Machine-learning estimates for real and hypothetical materials (not calculations).

We ran ML-r²SCAN on the point defect V_C⁰ in ZrNb₂C₂ (C2/m, monoclinic) (C-rich regime) and found that its formation energy is 2.27 eV.

When a neutral O vacancy in Ba8H2As4O (Immm) (O-rich) is calculated with ML-r²SCAN+rVV10, the formation energy is 5.89 eV.